a-Hf–Zr–Ta–O (15.1 at.% Hf, 10.3 at.% Zr, 6.8 at.% Ta and 67.8 at.% O) / ML-r²SCAN+rVV10 (remark: a learned potential made the glass) / gravimetric density 7.9 g/cc
Tl2SnCu(NO2)6 (Fmmm) / ML-DFT-HSE06 / electronic part of the relative permittivity (εel) 3.3
orthorhombic ZrPa₉TiPt₄ (Imma) / ML-DFT-r2SCAN / ωp 2.2 eV
orthorhombic Ca₅Zr₃F₂₂ (P2₁2₁2) / ML-DFT-r2SCAN (remark: without LO-TO splitting) / highest optical phonon frequency at Γ 584 cm⁻¹
film of TbZn(110) [Pm3̄m] on InBi(001) [P4/nmm] / ML-r²SCAN+rVV10 (remark: this method failed a lab check) / ideal work of separation (W_sep) 1.5 J/m^2
film of YNi₂(100) [Fd3̄m] on BP(111)B [F4̄3m] / ML-r²SCAN+rVV10 (remark: this method failed a lab check) / ideal work of separation (W_sep) 3.7 J/m^2
trigonal Sc₆GaPt₂O₁₃ (P31m) / ML-DFT-r2SCAN (remark: without LO-TO splitting) / highest optical phonon frequency at Γ 695 cm⁻¹
Ba2TiO4 (C2) / ML-r²SCAN+U, with HSE06's ε∞ / static εr 18